| formula | space group | system | method | remark | result |
|---|---|---|---|---|---|
| CrGaO3 | Pnma | - | ML-r2SCAN+U | - | E_form -2.23 eV/atom |
| AgInO2 (silver indium oxide) | R-3m | Tl_{In} | ML-r2SCAN with HSE06 band edges | further charges may be stable | E(0/-) - E_VBM 2.02 eV |
| CsSe3YZn | Cmcm | - | ML-r2SCAN+rVV10 and HSE06 | - | clamped-ion dielectric permittivity ε(∞) 4.94 |
| Cu3S2Tl | Pbcn | - | ML-r2SCAN and r2SCAN+rVV10 | - | low-frequency dielectric constant 23.7 |
| C3P3W2Zr4 | Pm | - | ML-DFT-r2SCAN | - | E_form -0.93 eV/atom |
| cubic ZnS(110) deposited on hexagonal InN(11-20) | - | - | ML-r2SCAN+rVV10 with HSE06 band edges | - | barrier height for holes going from ZnS to InN -0.12 eV |
| crystalline Mo3ZrC4 on amorphous ZrO2 with 2 O/nm² between them | - | - | ML-DFT-r2SCAN | a learned potential made the glass | unrelaxed work of separation 3.48 J m⁻² |
| RhTe2 contact to monolayer HfSe2 | - | - | ML-r2SCAN+rVV10 | - | unrelaxed work of separation W_sep 0.28 J m⁻² |
| FeIr8O4Ru3Ti | Cmm2 | - | ML-DFT-r2SCAN | - | compression modulus 275 GPa |
| P4/mmm MnIr(112) on R-3 Te4O9(0001), fit 2 | - | - | ML-r2SCAN+rVV10 with HSE06 band edges | this method failed a lab check | Schottky barrier to the conduction band 1.02 eV |
| trigonal BiPO4(10-10) deposited on monoclinic Zn2V2O7(021) | - | - | ML-r2SCAN+rVV10 with HSE06 band edges | - | barrier height for holes going from BiPO4 to Zn2V2O7 -0.27 eV |
| Na3SbO3 | I-43m | F on O's site | ML-r2SCAN with HSE06 band edges | further charges may be stable | E(+/0) - E_VBM 1.98 eV |